Neural-network predictions (not simulated directly).

* amorphous Al-Ta-O (cation ratio Al:Ta = 85:15): ML-r2SCAN+rVV10 (remark: a learned potential made the glass) formation energy -3.18 eV per atom
* KZr2O2N (R3m), neutral O vacancy, O-rich: ML-DFT (r2SCAN) formation enthalpy 6.32 eV
* In₀.₉₃₇₅Al₀.₀₆₂₅As₀.₉₃₇₅Sb₀.₀₆₂₅/GaAsP (P fraction 0.1875) interface, strained to GaAs (001): ML-HSE06+SOC (remark: this method failed a lab check) valence band offset (first layer relative to the second layer) 0.46 eV
* Co₂Si₂O₇ (P1̄, triclinic): ML-DFT (r2SCAN) electronic dielectric permittivity εel (r2SCAN meta-GGA) 4.59
* CuPd(110) on HfO2(101) (tetragonal zirconia structure): ML-r2SCAN+rVV10 with HSE06 band edges Schottky barrier height for electrons 2.70 eV
* RbLi(VO3)2 (I-42d): ML-evGW0 estimated energy band gap 6.27 eV
* Na₄SiGe₃Au₈ (Pnma, orthorhombic), (101) surface plane: ML-DFT (r2SCAN) work function Φ 3.66 eV
* BaGaLuO4 (C2): ML-DFT (r2SCAN) (remark: without LO-TO splitting) ω_max(Γ) 731 cm^-1